Learned estimates of DFT results for real and hypothetical materials (not calculations):

At the ML-r2SCAN+rVV10 with HSE06 band edges level, As on H's site in ErHSe (P-6m2) (remark: further charges may be stable; 4f levels left out) shows a transition level above valence band (0/-1) of 2.25 eV.
At the ML-HSE06 level, the point defect Sb_Si in monoclinic Cu2MgSiSe3S (Cm) (remark: further charges may be stable) shows a transition level above valence band (0/-1) of 1.47 eV.
According to ML-DD-RSH-CAM, O vacancy in Li6H4O (P1) (remark: further charges may be stable) has a transition level above valence band (0/-1) of 6.31 eV.
According to ML-HSE06, the point defect V_P in tetragonal BeBaSi2P4 (I-4) (remark: further charges may be stable) has a transition level above valence band (0/-1) of 1.18 eV.
At the ML-HSE06 level, the point defect Sb_V in tetragonal AlVO4 (I-4) (remark: further charges may be stable) shows a transition level above valence band (0/-1) of 4.98 eV.
At the ML-r2SCAN+rVV10 with HSE06 band edges level, the point defect Sr_Mg in monoclinic SrMgCdP2 (C2/m) (remark: further charges may be stable) shows a transition level above valence band (0/-1) of 2.01 eV.
According to ML-r2SCAN with HSE06 band edges, substitutional vanadium on the In site in tetragonal InAlP2 (I-42d) (remark: further charges may be stable) has a transition level above valence band (0/-1) of 1.96 eV.
At the ML-r2SCAN with HSE06 band edges level, the point defect Sn_O in trigonal Ba5Pt2O9 (P321) (remark: further charges may be stable) shows a transition level above valence band (0/-1) of 1.83 eV.